These calculated values have been blurred a little, so none is exact.

When Ta₂Si on a Si(001) substrate, with segregated As (remark: this method failed its lab check) is treated with approximate r²SCAN with HSE06 band edges, the hole barrier height is 0.7 eV.
In the approximate r2SCAN meta-GGA description of Mg migration by the vacancy mechanism in BeO (P63mc, wurtzite, on Be's site, paired with a vacancy of Be, charge -2), the maximum saddle-point energy of jumps in which the solute moves is about 0.9 eV.
Note that the approximate r²SCAN+rVV10 with HSE06 band edges conduction band step from the bottom layer to the top layer for the 2D heterostructure SnSe/SnS is about -0.44 eV.
What does approximate HSE06 hybrid DFT give for the metastable charge-state transition level (0/−) under the CBM of the Si-Al pair (Si_La–Al_La) in A-type lanthanum(III) oxide? about 1.2 eV.
[approximate r²SCAN+rVV10] The work of separation for P63/mmc Ti(0001) on C2/m MnPS3(001) (remark: this method failed a lab check: work of separation) is 4.50 J m-2.
Q: What is the approximate HSE06 hybrid DFT metastable charge-state transition level (2+/+) under the CBM for N on O's site in bixbyite In2O3 (Ia-3)? A: about 1.1 eV.
As for As substituting for Si at the interface between GaP and the Si(001) substrate (areal density 1.69 × 10¹⁴ cm⁻²), the relative energy (Si site in the 7th atomic layer of Si vs. main interface site) with approximate r2SCAN meta-GGA comes out at 0.1 eV.
The predicted complex binding energy (Fermi energy at the conduction band edge, positive = bound) for the Te-Si pair (Te_P–Si_Ga) in GaP (gallium monophosphide), using approximate HSE06 hybrid DFT, is 1.06 eV.
Checked the approximate r²SCAN (Ansatz, on VASP's structure) segregation energy relative to the bulk for a-Ti₀.₅₀Si₀.₅₀/Si (contact sample 5, dopant: B_Si, plane 5, site 1, NN: 4 Si) and got -0.5 eV.
In the approximate HSE06 hybrid DFT description of Cl on Se's site next to O on Se's site in 2H-WSe2 (P63/mmc), the complex binding energy (neutral defects, positive = bound) is about 0.4 eV.
